Estimates for ideal, clean interfaces

film of LuIr2(100) [Fd-3m] on Nb4AlC3(0001) [P6_3/mmc] | ML-predicted r²SCAN+rVV10 | work of separation (WoS) 4.68 J/m²
P-62m TaN(10-10) on I4/mmm HfH2(112) | ML-predicted r²SCAN+rVV10 | work of separation (WoS) 3.21 J/m²
film of Ir2Si(010) [Pnma] on V3S(110) [I-42m] | ML-predicted r²SCAN+rVV10 | work of separation (WoS) 3.81 J/m²
film of CdAs2O6(10-10) [P-31m] on ZrO2(110) [Pca2_1] | ML-predicted r²SCAN+rVV10 | work of separation (WoS) 1.39 J/m²
film of VH2(111) [Fm-3m] on TbTe(100) [Fm-3m] | ML-predicted r²SCAN+rVV10 | work of separation (WoS) 1.13 J/m²
film of LaP(100) [Fm-3m] on RbMnF3(100) [Pm-3m] | ML-predicted r²SCAN+rVV10 | work of separation (WoS) 1.46 J/m²
I4/mcm CuAl2(211) on I-4 Ni3P(100) | ML-predicted r²SCAN+rVV10 | work of separation (WoS) 3.53 J/m²
film of MgCu2(110) [Fd-3m] on RbDyO2(10-14) [R-3m] | ML-predicted r²SCAN+rVV10 (remark: this method failed a lab check: work of separation) | work of separation (WoS) 1.26 J/m²
film of Be(10-10) [P6_3/mmc] on CuSe2(010) [Pnnm] | ML-predicted r²SCAN+rVV10 | work of separation (WoS) 1.43 J/m²
film of MgS(100) [Fm-3m] on MgTe2O5(001) [Pbcn] | ML-predicted r²SCAN+rVV10 | work of separation (WoS) 0.25 J/m²
film of Nb4N5(001) [I4/m] on LiPb(10-11) [R-3m] | ML-predicted r²SCAN+rVV10 | work of separation (WoS) 1.67 J/m²
film of Na(100) [Im-3m] on V8N(100) [P4_2/mnm] | ML-predicted r²SCAN+rVV10 | work of separation (WoS) 1.34 J/m²
film of YPd3(100) [Pm-3m] on SrHfO3(101) [Pnma] | ML-predicted r²SCAN+rVV10 (remark: this method failed a lab check: work of separation) | work of separation (WoS) 2.46 J/m²
film of CuAl2(110) [I4/mcm] on VIr3(111) [Pm-3m] | ML-predicted r²SCAN+rVV10 | work of separation (WoS) 4.66 J/m²
R-3 ZnTiO3(10-14) on P42/nmc ZrO2(100) | ML-predicted r²SCAN+rVV10 | work of separation (WoS) 1.73 J/m²
film of AlN(10-10) [P6_3mc] on TeO3(01-12) [R-3c] | ML-predicted r²SCAN+rVV10 | work of separation (WoS) 2.38 J/m²
film of Li(110) [Im-3m] on Co2B(101) [I4/mcm] | ML-predicted r²SCAN+rVV10 | work of separation (WoS) 2.61 J/m²
Fm-3m Ca(110) on I4/mcm Ta2B(101) | ML-predicted r²SCAN+rVV10 | work of separation (WoS) 2.21 J/m²
film of ZnSnP2(100) [I-42d] on BaSnO3(100) [Pm-3m] | ML-predicted r²SCAN+rVV10 | work of separation (WoS) 0.88 J/m²
film of BaHI(001) [P4/nmm] on Ho2O3(100) [Ia-3] | ML-predicted r²SCAN+rVV10 | work of separation (WoS) 0.41 J/m²
Fm-3m ScB12(110) on F-43m CdS(110) | ML-predicted r²SCAN+rVV10 (remark: this method failed a lab check: work of separation) | work of separation (WoS) 1.6 J/m²
film of Ti3AlN(110) [Pm-3m] on ScAlN2(110) [Pmc2_1] [wurtzite (10-10)] | ML-predicted r²SCAN+rVV10 (remark: this method failed a lab check: work of separation) | work of separation (WoS) 3.12 J/m²
P21/c As2Se3(010) on P-4m2 AlInAs2(100) [zincblende (110)] | ML-predicted r²SCAN+rVV10 | work of separation (WoS) 0.47 J/m²
film of IrSi(011) [Pnma] on Pd3B(010) [Pnma] | ML-predicted r²SCAN+rVV10 | work of separation (WoS) 2.88 J/m²